ML-r²SCAN predicts that a tetragonal Ta₂RuZr(110) slab (space group P4₂/n, No. 86) has a workfunction of 3.7 eV. ML-r2SCAN+rVV10 predicts that trigonal BaCa₂Se₂S (space group P3̄m1, No. 164) (at 300 kelvin) has a κ_lat without phonon-isotope scattering of 6 W/(m·K). ML-r²SCAN predicts that an orthorhombic Tb₃Au₃Cr₈(112) slab (space group Immm, No. 71) has a specific surface energy of 1.5 J/m2. ML-r²SCAN predicts that monoclinic Sc₃In₅Pd₂Rh₃ (space group C2/m, No. 12) has a free-carrier plasma frequency of 3.5 eV. ML-r²SCAN predicts that Ba and Ti on each other's sites in BaTiN2 (space group P4/nmm) (charge: 0) has a site-exchange energy for two neighboring atoms of 4.7 eV. ML-HSE predicts that a bismuth vacancy (V_Bi) in monoclinic BiSb₇Te₁₂ (space group C2/m, No. 12) (remark: further charges may be stable) has an E(-/0) - E_VBM of 0.0 eV. ML-r2SCAN+rVV10 with HSE06 band edges predicts that the R3̄m AgScO₂ (011̄2)/P6̄m2 InSe (0001) interface has a VBO (AgScO₂ relative to InSe) of -0.3 eV. ML-HSE06 + SOC gives an In₀.₆₈₇₅Al₀.₃₁₂₅As₀.₀₆₂₅Sb₀.₉₃₇₅/InₓGa₁₋ₓSb (x = 0.6875) heterostructure grown on InSb(001) (remark: this method failed a lab check) a CBO (In₀.₆₈₇₅Ga₀.₃₁₂₅Sb relative to In₀.₆₈₇₅Al₀.₃₁₂₅As₀.₀₆₂₅Sb₀.₉₃₇₅) of -0.3 eV. ML-r²SCAN predicts that a rhombohedral Zr₉Ta₇N₇(011̄5) slab (space group R32, No. 155) has a workfunction of 3.4 eV. ML-r²SCAN predicts that the (110) surface of LaZn2Si2 (space group I4/mmm) has a workfunction of 3.8 eV. ML-r2SCAN+rVV10 with HSE06 band edges predicts that a film of Cmcm TiSi₂ (010) on Cmc2₁ Y₃GaO₆ (110) (remark: this method failed a lab check) has an n-type barrier height of 1.4 eV. ML-r²SCAN predicts that Y2V5Ag2Ge8 (space group Cmcm) has a room-temperature resistivity of 101 micro-ohm cm. ML-r2SCAN+rVV10 gives an orthorhombic ScSnIr₄O₁₄(100) slab (space group Ima2, No. 46) a workfunction of 6.6 eV. ML-r2SCAN with HSE06 band edges gives a manganese-on-calcium substitution (Mn_Ca) in monoclinic Li₄CaMo₃O₁₂ (space group P2/c, No. 13) (remark: further charges may be stable) an E(0/+) - E_VBM of 2.6 eV. ML-r²SCAN predicts that rhombohedral Zr₇Fe₇Cu₂ (space group R3̄m, No. 166) has a bulk modulus K of 123 GPa. ML-r²SCAN predicts that the amorphous SiO₂/HfO₂ interface with 10.9×10¹⁴ cations per cm² (50% Pm, 50% Sm) added as an oxide layer (remark: a learned potential made the glass; this method failed a lab check; the HfO2 is largely crystalline) has a Vt shift of -0.53 V. ML-r2SCAN+rVV10 gives a Pnma Cs₂S (001)/P3̄m1 HfS₂ (0001) junction (remark: this method failed a lab check) an interface separation energy of 0.3 J/m2. ML-optB86b-vdW predicts that monoclinic Si₈S₁₁ (space group C2, No. 5) has a formation energy from the elements of -0.5 eV atom⁻¹. ML-HSE gives Sr2NiTa2O8 (space group Cmmm) a predicted electronic band gap of 3.8 eV. ML-r2SCAN+rVV10 with HSE06 band edges predicts that Cmcm ZrSi(010) on Fd-3m C(111) (remark: this method failed a lab check) has an n-type barrier height of 4.3 eV. ML-r2SCAN+rVV10 predicts that Fm-3m GeTe(100) on P63/mmc MnTe(10-10) (remark: this method failed a lab check) has an interface separation energy of 0.4 J/m2. ML-HSE gives orthorhombic AgNaTiO₃ (space group Cmcm, No. 63) a formation energy from the elements of -2.0 eV atom⁻¹. ML-r²SCAN predicts that the AlMo/a-Al₂O₃ interface (remark: a learned potential made the glass) has a work of adhesion Wad for rigid separation of 1.6 J/m2. ML-r2SCAN with HSE06 band edges gives a carbon self-interstitial (Cᵢ) in monoclinic Al₂C₂O₇ (space group C2/m, No. 12) (growth conditions giving the lowest defect formation energy) (remark: further charges may be stable) a defect formation energy at mid-gap of 5.1 eV. ML-HSE gives monoclinic LiUI₄Cl₂ (space group C2, No. 5) a formation energy from the elements of -1.3 eV atom⁻¹. ML-r²SCAN gives Ta₈₁Si₁₉ glass (remark: a learned potential made the glass; the modulus is about 15% above a fully relaxed glass's) a Young's modulus of 176 GPa. ML-HSE predicts that the (20-1) surface of Ba2Sn3S8 (space group C2/m) (from the bulk band edges) has an IP of 6.1 eV. ML-r2SCAN+rVV10 gives bilayer As2S3 (remark: this method failed a lab check) a separation work of 0.26 J/m2. ML-r²SCAN predicts that tetragonal TaMn₃Zn₁₃Rh₃ (space group I4/mmm, No. 139) has a rigidity modulus of 60 GPa. ML-r2SCAN+rVV10 predicts that NiAl(110) on MoB2(10−14) (rhombohedral MoB2 structure) (remark: this method failed a lab check) has a work of interfacial separation per unit area of 3.1 J/m2. ML-r²SCAN gives a monoclinic BeZn₆HgSe₈(010) slab (space group P2₁/c, No. 14) (from the bulk band edges) an IP of 5.9 eV. ML-r²SCAN predicts that cubic Al₂Pt₂O₇ (space group Fd3̄m, No. 227) has a mean κ_lat at room temperature with no phonon–isotope scattering (r2SCAN phonon BTE) of 14 W/(m·K).